Estimated by a model fitted to DFT

ML-estimated r2SCAN+rVV10 gives Fm-3m Al(111) on P63/mmc Hf(10-11) a work of separation of 3.1 J/m². ML-estimated r2SCAN+rVV10 predicts that ZrMo2 (110) [Fd-3m] with a Ru (0001) [P63/mmc] overlayer has a work of separation of 5.1 J/m². ML-estimated r2SCAN+rVV10 gives RuAs2 (010) [Pnnm] with a ZnIn2Se4 (001) [I-4] overlayer a work of separation of 0.9 J/m². ML-estimated r2SCAN+rVV10 predicts that Zr2InN (10-10) [P63/mmc] with a ZrB2 (10-11) [P6/mmm] overlayer has a work of separation of 1.8 J/m².